formula  symmetry  case  method  remark  result
Sr23PdNb4O32  Cm  -  ML-GW (G0W0@HSE06)  -  estimated energy band gap 3.17 eV
Be4Te3O  P-4m2  O vacancy  ML-HSE06  further charges may be stable  ε(+/0) − E_v 1.17 eV
monoclinic C7Li6ClN5Zn  P21/c, No. 14  -  ML-r2SCAN+rVV10  -  effective mass (holes) 5.4 m0
(110)-oriented cubic La4InS3 surface  Pm-3m, No. 221  -  ML-RPBE  -  RPBE ΔE_ads(*N) -0.58 eV
orthorhombic Ca3Fe2Si2  Pbcm, No. 57  -  ML-r2SCAN  -  ω_p 1.23 eV
amorphous SiO2/HfO2 with an oxide layer of 50% Nd and 50% Sc, at 3.6×10¹⁴ cations/cm²  -  -  ML-r2SCAN  a learned potential made the glass; this method failed a lab check; the HfO2 is largely crystalline  threshold voltage shift -0.381 V
BaGa2H2  P-3m1  -  ML-r2SCAN  -  shear modulus μ 40.4 GPa
orthorhombic CuNbS3  Pnma, No. 62  F substituting for S  ML-HSE06  further charges may be stable  ε(+/0) − E_v 0.80 eV
Mo3Tl/ZrO2 interface  -  -  ML-r2SCAN  a learned potential made the glass; this method failed a lab check  effective work function of the metal on the dielectric 4.08 eV
a-SiLaSrON (19.2 at.% Si, 12.1 at.% La, 10.4 at.% Sr, 40.8 at.% O and 17.5 at.% N)  -  -  ML-r2SCAN  a learned potential made the glass  formation energy -2.69 eV per atom
interface of Ba0.5Sr0.5TiO3 with KTaO3 on KNbO3(001)  -  -  an ML model of a dielectric-dependent hybrid + spin-orbit coupling  this method failed a lab check  VBO (first layer relative to the second layer) 0.40 eV
tetragonal La3AgMg  I-42m, No. 121  -  ML-r2SCAN  -  ω_p 2.31 eV
monoclinic Cu2Al2SeS3  C2, No. 5  Ge substituting for Cu  ML-r2SCAN with HSE06 band edges  further charges may be stable  ε(+/0) − E_v 1.77 eV
tetragonal Pb2ZrTiO6 (110) [perovskite (100)] on a cubic KBr (100) substrate, coincidence cell 2  -  -  ML-r2SCAN+rVV10  this method failed a lab check  separation work 0.63 J/m2
InTaO4  P2/c  P on In's site  ML-HSE06  further charges may be stable  ε(0/-) − E_v 5.04 eV
triclinic LaTiVO6  P-1, No. 2  -  ML-r2SCAN  -  ΔH_f -3.25 eV per atom
(0001)-oriented rhombohedral CaPt2Al surface  R-3m, No. 166  -  ML-r2SCAN+rVV10  -  E_surf 1.29 J/m2
SnGe4S6  F-43m  (211) surface  ML-r2SCAN  -  VBM depth below vacuum 5.44 eV
Sr5W3O  P3m1  -  ML-r2SCAN  -  ΔH_f -0.40 eV per atom
(010)-oriented monoclinic C6H4BO2Br surface  C2/c, No. 15  from the bulk band edges  ML-HSE06  -  VBM depth below vacuum 6.46 eV
tetragonal In2GeSe  I-42d, No. 122  N substituting for Ge  ML-r2SCAN+rVV10 with HSE06 band edges  further charges may be stable  ε(+/0) − E_v 0.44 eV
InGaP2 (110) contacted by Ru2B3  -  -  ML-r2SCAN  -  interfacial energy γ 1.11 J/m2
tetragonal calcium trisulfide  P-421m, No. 113  -  ML-r2SCAN  -  estimated energy band gap 1.86 eV
Zr2RhGa2  P3m1  -  ML-r2SCAN  -  ω_p 2.79 eV
(110)-oriented tetragonal cupric metaphosphate surface  P42/mnm, No. 136  -  ML-r2SCAN+U+rVV10  -  VBM depth below vacuum 8.09 eV
Ca2Ge3O8  C2/m  (001) surface  ML-r2SCAN  -  VBM depth below vacuum 5.39 eV
(100)-oriented monoclinic Li2ZnB6O11 surface  C2/c, No. 15  from the bulk band edges  ML-HSE06  -  VBM depth below vacuum 8.33 eV
single-layer GeS on a NbS2 electrode  -  -  ML-r2SCAN+rVV10  -  unrelaxed work of adhesion 0.40 J/m2
(101)-oriented orthorhombic Zr15TaO32 surface  I222, No. 23  -  ML-r2SCAN  -  VBM depth below vacuum 3.50 eV
SrIn2S4  Cccm  Sr vacancy  ML-r2SCAN with HSE06 band edges  further charges may be stable  ε(0/-) − E_v 0.97 eV
monoclinic ZnInAl2AsS4  C2, No. 5  -  ML-HSE06  -  estimated energy band gap 2.83 eV
amorphous aluminum silicon barium strontium oxide (Si/(Al+Si+Ba+Sr) = 0.28, Ba/(Al+Si+Ba+Sr) = 0.11, Sr/(Al+Si+Ba+Sr) = 0.07)  -  -  ML-r2SCAN  a learned potential made the glass  static dielectric constant ε_0 7.9